# Surrogate-model predictions for known or invented materials (not simulated directly)

ML-HSE06 gives WCoSr2O6 (P2, no. 3) an optical dielectric constant of 4.34.